These calculated values have been blurred a little, so none is exact

approximate HSE06 predicts that the (W_Hf–V_O) defect complex in monoclinic HfO2 has an E_b (W_Hf[0] + V_O[1+] -> (W_Hf–V_O)[1+], energy released on pairing) of 0.4 eV.
approximate HSE06 gives S on O's site next to Si on Ga's site in beta-Ga2O3 (C2/m) an E_b (neutral pair from neutral constituents, energy released on pairing) of -0.47 eV.
approximate HSE06 gives the (Cl_C–P_Si) defect complex in 4H-SiC an E_b (n-type limit, E_F = E_c, energy released on pairing) of 1.5 eV.
approximate HSE06 predicts that the (C_O–Cu_i) defect complex in alpha-quartz SiO2 has an E_b (C_O[2-] + Cu_i[1+] -> (C_O–Cu_i)[1-], energy released on pairing) of 3.39 eV.
approximate HSE06 gives the (Hf_Si–Mg_Si) defect complex in β-Si3N4 (remark: some electrons of Hf_Si(-2) may be the host's own) an E_b (n-type limit, E_F = E_c, energy released on pairing) of -2 eV.
approximate HSE06 predicts that the (Al_Hf–Al_Zr) defect complex in ordered Hf0.5Zr0.5O2 (Pc, monoclinic) (ordered alloy phase) (remark: the host may rearrange around Al_Hf–Al_Zr(0)) has an E_b (neutral pair from neutral constituents, energy released on pairing) of 1.05 eV.
approximate HSE06 predicts that the (Al_Zn–Mg_Zn) defect complex in wurtzite ZnO has an E_b (p-type limit, E_F = E_v, energy released on pairing) of -0.11 eV.
approximate HSE06 gives the (C_N–Si_Al) defect complex in 2H-AlN an E_b (C_N[0] + Si_Al[1+] -> (C_N–Si_Al)[1+], energy released on pairing) of 0.4 eV.